{"formula": "MgIn2SnSb4", "sg": "P3m1", "xc": "ML-r²SCAN+rVV10, quasi-harmonic to first order", "mean linear thermal expansion at 300 K by r2SCAN [10⁻⁶/K]": 5.0}
{"formula": "monoclinic cesium indium gallium phosphide (Cs4In3GaP8)", "sg": "P21", "xc": "ML-r²SCAN+rVV10", "mean linear thermal expansion at 300 K [ppm/K]": 16.0}
{"formula": "Ca2In3CoCu8", "sg": "C2/m", "xc": "ML-r²SCAN, quasi-harmonic to first order", "mean linear thermal expansion at 300 K by r2SCAN [10⁻⁶/K]": 17.1}
{"formula": "trigonal scandium tantalum nitride (Sc7Ta8N16)", "sg": "P-3m1", "xc": "ML-r²SCAN, quasi-harmonic to first order", "mean linear thermal expansion at 300 K by r2SCAN [10⁻⁶/K]": 6.6}
{"formula": "monoclinic BaNi11Sb2S28", "sg": "C2/c", "xc": "ML-r2SCAN", "mean linear thermal expansion at 300 K [ppm/K]": 10.4}
{"formula": "hexagonal molybdenum nitride (MoN2)", "sg": "P63/mmc", "xc": "ML-r²SCAN, quasi-harmonic to first order", "mean linear thermal expansion at 300 K by r2SCAN [10⁻⁶/K]": 3.2}
{"formula": "rhombohedral B", "sg": "R-3m", "xc": "ML-r²SCAN+rVV10", "mean linear thermal expansion at 300 K [ppm/K]": 3.3}
{"formula": "SnP", "sg": "I41md", "xc": "ML-r2SCAN", "mean linear thermal expansion at 300 K [ppm/K]": 13.3}
{"formula": "monoclinic gallium thallium phosphide (Ga3TlP4)", "sg": "Cm", "xc": "ML-r2SCAN", "mean linear thermal expansion at 300 K [ppm/K]": 6.3}
{"formula": "trigonal yttrium gallium germanide (Y4Ga3Ge)", "sg": "P-31m", "xc": "ML-r²SCAN, quasi-harmonic to first order", "mean linear thermal expansion at 300 K by r2SCAN [10⁻⁶/K]": 12.4}
{"formula": "tetragonal titanium niobium molybdenum nitride (Ti4Nb3MoN4)", "sg": "I41md", "xc": "ML-r²SCAN, quasi-harmonic to first order", "mean linear thermal expansion at 300 K by r2SCAN [10⁻⁶/K]": 5.6}
{"formula": "tetragonal Pr2ZrNbAl2Co16", "sg": "P4/m", "xc": "ML-r²SCAN, quasi-harmonic to first order", "mean linear thermal expansion at 300 K by r2SCAN [10⁻⁶/K]": 11.8}
{"formula": "NbCr3", "sg": "I4/mmm", "xc": "ML-r²SCAN, quasi-harmonic to first order", "mean linear thermal expansion at 300 K by r2SCAN [10⁻⁶/K]": 9.2}
{"formula": "cubic ruthenium iodide (RuI)", "sg": "Pm-3m", "xc": "ML-r2SCAN", "mean linear thermal expansion at 300 K [ppm/K]": 20.9}
{"formula": "hexagonal cadmium telluride (CdTe)", "sg": "P63mc", "xc": "ML-r²SCAN+rVV10", "mean linear thermal expansion at 300 K [ppm/K]": 4.3}
{"formula": "hexagonal intermetallic MoPt3", "sg": "P63/mcm", "xc": "ML-r2SCAN", "mean linear thermal expansion at 300 K [ppm/K]": 8.6}
{"formula": "Ti2GaSe", "sg": "P63/mmc", "xc": "ML-r²SCAN, quasi-harmonic to first order", "mean linear thermal expansion at 300 K by r2SCAN [10⁻⁶/K]": 11.0}
{"formula": "hexagonal La3Rh(SeN)3", "sg": "P63/m", "xc": "ML-r2SCAN", "mean linear thermal expansion at 300 K [ppm/K]": 11.7}
{"formula": "tetragonal intermetallic Ir4Pd5", "sg": "I4/mmm", "xc": "ML-r2SCAN", "mean linear thermal expansion at 300 K [ppm/K]": 9.2}
{"formula": "tetragonal intermetallic Fe3Ir2", "sg": "P4/mmm", "xc": "ML-r²SCAN, quasi-harmonic to first order", "mean linear thermal expansion at 300 K by r2SCAN [10⁻⁶/K]": 8.6}
{"formula": "HfCrCu4", "sg": "F-43m", "xc": "ML-r²SCAN, quasi-harmonic to first order", "mean linear thermal expansion at 300 K by r2SCAN [10⁻⁶/K]": 12.2}
{"formula": "orthorhombic YCo9SiB6", "sg": "Pnma", "xc": "ML-r2SCAN", "mean linear thermal expansion at 300 K [ppm/K]": 7.9}
{"formula": "orthorhombic thallium lanthanum chromium oxide (TlLaCr2O8)", "sg": "Ima2", "xc": "ML-r²SCAN+U", "mean linear thermal expansion at 300 K [ppm/K]": 11.3}
{"formula": "cubic lutetium aluminum boride (Lu3AlB)", "sg": "Pm-3m", "xc": "ML-r²SCAN, quasi-harmonic to first order", "mean linear thermal expansion at 300 K by r2SCAN [10⁻⁶/K]": 8.7}
{"formula": "monoclinic TeO2H2", "sg": "P21/c", "xc": "ML-r²SCAN+rVV10, quasi-harmonic to first order", "mean linear thermal expansion at 300 K by r2SCAN [10⁻⁶/K]": 20.9}
{"formula": "Y5Hf8Mg20Zr12", "sg": "P3", "xc": "ML-r²SCAN, quasi-harmonic to first order", "mean linear thermal expansion at 300 K by r2SCAN [10⁻⁶/K]": 10.5}
{"formula": "triclinic Ba3GdHfSiSe8", "sg": "P-1", "xc": "ML-r2SCAN", "mean linear thermal expansion at 300 K [ppm/K]": 14.8}
{"formula": "orthorhombic mercury vanadium oxide (HgV2O6)", "sg": "Pna21", "xc": "ML-r2SCAN", "mean linear thermal expansion at 300 K [ppm/K]": 10.8}
{"formula": "monoclinic magnesium tantalum manganese nitride (MgTaMnN3)", "sg": "P21/c", "xc": "ML-r²SCAN, quasi-harmonic to first order", "mean linear thermal expansion at 300 K by r2SCAN [10⁻⁶/K]": 7.5}
{"formula": "rhombohedral intermetallic Cu13Al2Sn3", "sg": "R-3m", "xc": "ML-r²SCAN, quasi-harmonic to first order", "mean linear thermal expansion at 300 K by r2SCAN [10⁻⁶/K]": 18.8}
{"formula": "tetragonal intermetallic Ni3Fe", "sg": "I4/mmm", "xc": "ML-r2SCAN", "mean linear thermal expansion at 300 K [ppm/K]": 11.0}
{"formula": "monoclinic Zr3NbGa4Sb7C", "sg": "Cm", "xc": "ML-r²SCAN, quasi-harmonic to first order", "mean linear thermal expansion at 300 K by r2SCAN [10⁻⁶/K]": 9.9}